# Predictions of a model fitted to DFT for possibly hypothetical materials

formula & space group & case & functional & result \\
\hline
InZnSe2 & Pnma & temperature: 300 & ML-r2SCAN+rVV10 & average lattice thermal conductivity κL at 300 K without isotope scattering (Boltzmann transport equation, r2SCAN) 2.86 W m⁻¹ K⁻¹ \\
Al2SiO5 & Cmcm & at 300 K & ML-r²SCAN & lattice thermal conductivity without isotope scattering 14.8 W m⁻¹ K⁻¹ \\
KF & Pm-3m & at 300 K & ML-r2SCAN+rVV10 & lattice thermal conductivity without isotope scattering 4.7 W m⁻¹ K⁻¹ \\
CsPa3O2N4 & C2/c & - & ML-r²SCAN & average lattice thermal conductivity κL at 300 K without isotope scattering (Boltzmann transport equation, r2SCAN) 4.0 W m⁻¹ K⁻¹ \\